Learned estimates of DFT results for real and hypothetical materials (not first-principles results)

1. Al₄O₄ICl₃ (#99): ML-r2SCAN+rVV10 shifted to the HSE06 gap direct optical absorption onset E_onset at 1 μm⁻¹ 5.60 eV
2. Ti₂Ta₂LaCaP₂O₁₆ (#1): ML-r2SCAN+U shifted to the HSE06 gap direct optical absorption onset E_onset at 1 μm⁻¹ 1.97 eV